ML-r2SCAN predicts that HfCu2Au [P4/mmm, no. 123] has an ωp,max of 5.19 eV. ML-r2SCAN gives V9PdAs7 [P-6, no. 174] an ωp,max of 1.71 eV. ML-r2SCAN gives Cu4Au5Ga2 [C2/m, no. 12] an ωp,max of 7.01 eV. ML-r2SCAN gives Y3Al5Zn2Co11Pd [P-62m, no. 189] an ωp,max of 2.89 eV. ML-r2SCAN gives La8Nb4AgPd3 [P-6m2, no. 187] an ωp,max of 2.69 eV. ML-r2SCAN predicts that ordered Ba0.5Ca0.5InNiIr [P-62m, no. 189] has an ωp,max of 3.83 eV. ML-r2SCAN predicts that CrIr5Ga [P4/mmm] has an ωp,max of 5.42 eV. ML-r2SCAN gives CaMg4Ir2 [P42/mnm] an ωp,max of 4.49 eV. ML-r2SCAN predicts that ThPt2Ge3 [R-3m, no. 166] has an ωp,max of 4.09 eV. ML-r2SCAN predicts that ordered TaGa1.5Al1.5 [P-4m2, no. 115] has an ωp,max of 1.98 eV. ML-r2SCAN predicts that Nb4GaC2 [Cmcm, no. 63] has an ωp,max of 3.90 eV. ML-r2SCAN predicts that SrSc4Al5InAg [P6_322, no. 182] has an ωp,max of 2.77 eV. ML-r2SCAN gives BaRu4Fe4 [I4/m] an ωp,max of 2.53 eV. ML-r2SCAN predicts that MgZrGa [I4/mmm, no. 139] has an ωp,max of 4.59 eV. ML-r2SCAN gives TaTe12Al3 [Cmmm, no. 65] an ωp,max of 2.62 eV. ML-r2SCAN predicts that TiFe3Ir4 [C2/m] has an ωp,max of 4.08 eV.